Machine-learning estimates, not calculations

VTc(110) [Pm-3m] on a XeF2(101) [I4/mmm] substrate by ML-r2SCAN+rVV10 (remark: this method failed a lab check: work of separation) -> ideal work of separation 3.42 J/m^2
Y2C3(100) [I-43d] on a Pt2Si(112) [I4/mmm] substrate by ML-r2SCAN+rVV10 -> ideal work of separation 2.62 J/m^2
C2/m MgV2O6(10-1) on P63/mmc Sc2O2S(0001) by ML-r2SCAN+rVV10 -> ideal work of separation 1.15 J/m^2
Hf3Te2(001) [I4/mmm] on a NiSb(10-10) [P6_3/mmc] substrate by ML-r2SCAN+rVV10 -> ideal work of separation 0.37 J/m^2
Fddd TiSi2(001) on Im-3m Nb(110) by ML-r2SCAN+rVV10 -> ideal work of separation 4.4 J/m^2
Sc2C(01-11) [P-3m1] on a Co2MnSi(110) [Fm-3m] substrate by ML-r2SCAN+rVV10 -> ideal work of separation 2.92 J/m^2
NbTe4(110) [P4/mcc] on a TaC(100) [Fm-3m] substrate by ML-r2SCAN+rVV10 -> ideal work of separation 0.79 J/m^2
VH2(110) [Fm-3m] on an Y5Ge3(0001) [P6_3/mcm] substrate by ML-r2SCAN+rVV10 -> ideal work of separation 2.32 J/m^2
P63/mmc Cd(0001) on R-3m RbLaO2(10-14) by ML-r2SCAN+rVV10 (remark: this method failed a lab check: work of separation) -> ideal work of separation 0.59 J/m^2
Ba3SnO(111) [Pm-3m] on a Si3Ge(110) [P-4m2] [diamond structure (100)] substrate by ML-r2SCAN+rVV10 (remark: this method failed a lab check: work of separation) -> ideal work of separation 1.85 J/m^2
ScGe2(021) [Cmcm] on a V3B2(201) [P4/mbm] substrate by ML-r2SCAN+rVV10 -> ideal work of separation 3.24 J/m^2
I-42d ZnCN2(110) on P63/mmc MoS2(0001) by ML-r2SCAN+rVV10 -> ideal work of separation 0.29 J/m^2
CuAu(101) [P4/mmm] on a CaS(100) [Fm-3m] substrate by ML-r2SCAN+rVV10 (remark: this method failed a lab check: work of separation) -> ideal work of separation 0.89 J/m^2
RuAl(110) [Pm-3m] on a Ti3AlN(110) [Pm-3m] substrate by ML-r2SCAN+rVV10 -> ideal work of separation 4.74 J/m^2
NdTe(100) [Fm-3m] on an YMg(110) [Pm-3m] substrate by ML-r2SCAN+rVV10 -> ideal work of separation 1.21 J/m^2
P6/mmm HfB2(10-11) on P-3m1 SrMg2As2(0001) by ML-r2SCAN+rVV10 (remark: this method failed a lab check: work of separation) -> ideal work of separation 1.48 J/m^2